Surrogate-model predictions

## Fd-3m YNi2(100) on I41md TaP(001)
surrogate r2SCAN+rVV10 results
work per unit area to separate the interface into two free surfaces: 3.96 J m-2

## tetragonal Zr<sub>5</sub>Te<sub>4</sub>(110) with an orthorhombic WP<sub>2</sub>(010) overlayer
surrogate r2SCAN+rVV10 results
work per unit area to separate the interface into two free surfaces: 1.18 J m-2

## Fm-3m LuS(100) on Pnnm RuAs2(010)
surrogate r2SCAN+rVV10 results
remark: this method failed a lab check: work of separation
work per unit area to separate the interface into two free surfaces: 1.9 J m-2

## hexagonal BaAg<sub>5</sub>(10-10) with a cubic Au(100) overlayer
surrogate r2SCAN+rVV10 results
work per unit area to separate the interface into two free surfaces: 2.2 J m-2

## trigonal Ta<sub>2</sub>C(10-10) with an orthorhombic Ni<sub>2</sub>Ge(001) overlayer
surrogate r2SCAN+rVV10 results
work per unit area to separate the interface into two free surfaces: 5.24 J m-2

## P4/nmm AcOBr(001) on P213 FeSi(100)
surrogate r2SCAN+rVV10 results
work per unit area to separate the interface into two free surfaces: 0.91 J m-2

## P4/mmm PdHg(101) on P-1 Mg2V2O7(001)
surrogate r2SCAN+rVV10 results
remark: this method failed a lab check: work of separation
work per unit area to separate the interface into two free surfaces: 0.58 J m-2

## tetragonal ZnIn<sub>2</sub>Te<sub>4</sub>(001) with an orthorhombic BaSiO<sub>3</sub>(001) overlayer
surrogate r2SCAN+rVV10 results
work per unit area to separate the interface into two free surfaces: 0.59 J m-2

## P63/m Nb3Se4(10-10) on Pm-3m HoRh(100)
surrogate r2SCAN+rVV10 results
work per unit area to separate the interface into two free surfaces: 2.44 J m-2

## rhombohedral CaCN<sub>2</sub>(11-20) with a cubic TiIr<sub>3</sub>(110) overlayer
surrogate r2SCAN+rVV10 results
remark: this method failed a lab check: work of separation
work per unit area to separate the interface into two free surfaces: 1.19 J m-2

## orthorhombic GdScO<sub>3</sub>(100) with a cubic PrHg(110) overlayer
surrogate r2SCAN+rVV10 results
remark: this method failed a lab check: work of separation
work per unit area to separate the interface into two free surfaces: 1.65 J m-2

## cubic SmRh(110) with a cubic TbAs(100) overlayer
surrogate r2SCAN+rVV10 results
work per unit area to separate the interface into two free surfaces: 1.74 J m-2

## P63/mmc SrCuAs(11-20) on Fm-3m PbF2(111)
surrogate r2SCAN+rVV10 results
work per unit area to separate the interface into two free surfaces: 0.97 J m-2

## cubic Fe<sub>3</sub>O<sub>4</sub>(100) with a cubic Na(100) overlayer
surrogate r2SCAN+rVV10 results
work per unit area to separate the interface into two free surfaces: 1.26 J m-2

## P21/m Ir4Si5(001) on Cmcm InPO4(010)
surrogate r2SCAN+rVV10 results
remark: this method failed a lab check: work of separation
work per unit area to separate the interface into two free surfaces: 1.77 J m-2

## tetragonal K<sub>2</sub>PdCl<sub>4</sub>(100) with a hexagonal NiSb(0001) overlayer
surrogate r2SCAN+rVV10 results
remark: this method failed a lab check: work of separation
work per unit area to separate the interface into two free surfaces: 1.11 J m-2

## cubic Pt(100) with a tetragonal V<sub>3</sub>B<sub>2</sub>(201) overlayer
surrogate r2SCAN+rVV10 results
work per unit area to separate the interface into two free surfaces: 5.59 J m-2

## trigonal Ba<sub>5</sub>Ta<sub>4</sub>O<sub>15</sub>(0001) with an orthorhombic TiSi(110) overlayer
surrogate r2SCAN+rVV10 results
remark: this method failed a lab check: work of separation
work per unit area to separate the interface into two free surfaces: 0.99 J m-2

## orthorhombic YGe(111) with a tetragonal Ti<sub>2</sub>N(110) overlayer
surrogate r2SCAN+rVV10 results
work per unit area to separate the interface into two free surfaces: 2.63 J m-2

## Pnma ZrPtGe(001) on Fm-3m Ir(100)
surrogate r2SCAN+rVV10 results
work per unit area to separate the interface into two free surfaces: 4.59 J m-2

## cubic ScSe(100) with a cubic TiIr<sub>3</sub>(111) overlayer
surrogate r2SCAN+rVV10 results
work per unit area to separate the interface into two free surfaces: 2.49 J m-2

## hexagonal Cd(10-11) with a hexagonal Tm(0001) overlayer
surrogate r2SCAN+rVV10 results
work per unit area to separate the interface into two free surfaces: 2.31 J m-2

## hexagonal LaSeF(10-10) with a monoclinic HfSe<sub>3</sub>(001) overlayer
surrogate r2SCAN+rVV10 results
work per unit area to separate the interface into two free surfaces: 0.26 J m-2

## cubic ScN(100) with a cubic Na(100) overlayer
surrogate r2SCAN+rVV10 results
remark: this method failed a lab check: work of separation
work per unit area to separate the interface into two free surfaces: 0.5 J m-2

## P63/mmc Ti2InN(10-10) on P42/mnm RuO2(100)
surrogate r2SCAN+rVV10 results
work per unit area to separate the interface into two free surfaces: 2.71 J m-2

## P-3m1 PtTe2(0001) on Pnma BaCO3(100)
surrogate r2SCAN+rVV10 results
remark: this method failed a lab check: work of separation
work per unit area to separate the interface into two free surfaces: 0.29 J m-2

## tetragonal ZnP<sub>2</sub>(001) with a cubic Cu<sub>3</sub>TaSe<sub>4</sub>(100) overlayer
surrogate r2SCAN+rVV10 results
work per unit area to separate the interface into two free surfaces: 0.61 J m-2

## orthorhombic BaCl<sub>2</sub>(001) with a hexagonal Zn(0001) overlayer
surrogate r2SCAN+rVV10 results
remark: this method failed a lab check: work of separation
work per unit area to separate the interface into two free surfaces: 0.39 J m-2

## tetragonal CoPt(101) with a cubic RhSi(110) overlayer
surrogate r2SCAN+rVV10 results
work per unit area to separate the interface into two free surfaces: 3.29 J m-2

## rhombohedral GaF<sub>3</sub>(0001) with a rhombohedral RbLuSe<sub>2</sub>(10-14) overlayer
surrogate r2SCAN+rVV10 results
work per unit area to separate the interface into two free surfaces: 0.74 J m-2

## cubic LiF(100) with a trigonal TiTe<sub>2</sub>(0001) overlayer
surrogate r2SCAN+rVV10 results
remark: this method failed a lab check: work of separation
work per unit area to separate the interface into two free surfaces: 0.17 J m-2

## cubic K(111) with a tetragonal TaNi<sub>2</sub>(110) overlayer
surrogate r2SCAN+rVV10 results
work per unit area to separate the interface into two free surfaces: 1.06 J m-2